Estimates from a network trained on simulations for real and hypothetical materials (not calculations).

When single-layer WS2 supported on Ti2CCl2 is calculated with ML-r2SCAN+rVV10 with HSE06 band edges (remark: this method failed a lab check), the electron injection barrier is 0.94 eV.

We ran ML-r2SCAN+rVV10 with HSE06 band edges on single-layer WSSe (S side down) supported on Ru (10-10) (remark: this method failed a lab check) and found that its electron injection barrier is 0.71 eV.

When monolayer PtS2 on Rh(100) is calculated with ML-r2SCAN+rVV10 with HSE06 band edges (remark: this method failed a lab check), the electron injection barrier is 1.27 eV.

When single-layer BiOBr supported on PdTe2 is calculated with ML-r2SCAN+rVV10 with HSE06 band edges (remark: this method failed a lab check), the electron injection barrier is -0.07 eV.

When monolayer WSSe (S side down) on Ti2CCl2 is calculated with ML-r2SCAN+rVV10 with HSE06 band edges (remark: this method failed a lab check), the electron injection barrier is 0.72 eV.

When monolayer HfS2 on Al(111) is calculated with ML-r2SCAN+rVV10 with HSE06 band edges (remark: this method failed a lab check), the electron injection barrier is 0.28 eV.

We ran ML-r2SCAN+rVV10 with HSE06 band edges on monolayer antimonene on Cu(111) (remark: this method failed a lab check) and found that its electron injection barrier is 0.69 eV.

We ran ML-r2SCAN+rVV10 with HSE06 band edges on single-layer SnSe supported on Ca2N (remark: this method failed a lab check) and found that its electron injection barrier is 0.65 eV.

When single-layer Bi2Se3 supported on Ag (111) is calculated with ML-r2SCAN+rVV10 with HSE06 band edges (remark: this method failed a lab check), the electron injection barrier is -0.89 eV.

When single-layer α-In2Se3 (octahedral In down) supported on Cu (100) is calculated with ML-r2SCAN+rVV10 with HSE06 band edges (remark: this method failed a lab check), the electron injection barrier is -0.44 eV.

When single-layer WSe2 supported on Ni (111) is calculated with ML-r2SCAN+rVV10 with HSE06 band edges (remark: this method failed a lab check), the electron injection barrier is 0.83 eV.

We ran ML-r2SCAN+rVV10 with HSE06 band edges on single-layer PbI2 supported on NbS2 (remark: this method failed a lab check) and found that its electron injection barrier is 1.93 eV.